Machine-learning estimates, not calculations

crystal, theory, remark, work of separation [J/m²]
Pm-3m ScPt3(110)/I-43d Y2C3(110) stack, estimated r²SCAN+rVV10, -, 3.79
I4/mcm Co2B(101)/Fm-3m Ac(100) stack, estimated r²SCAN+rVV10, -, 3.37
Pnma TiSi(001)/Pm-3m TmTl(100) stack, estimated r²SCAN+rVV10, -, 2.71
R-3m Sr3V2O8(01-12)/Pm-3m SrTiO3(100) stack, estimated r²SCAN+rVV10, -, 1.25
P-3m1 Zr5Te6(11-20)/P-3m1 La2O3(0001) stack, estimated r²SCAN+rVV10, this method failed a lab check: work of separation, 1.56
Fm-3m Au(111)/Fm-3m ScB12(110) stack, estimated r²SCAN+rVV10, -, 2.8
Pm-3m MgAu(111)/R-3m Cs2O(0001) stack, estimated r²SCAN+rVV10, this method failed a lab check: work of separation, 0.49
Pnma Sb2S3(101) on R-3m NaYS2(10-14), estimated r²SCAN+rVV10, -, 0.51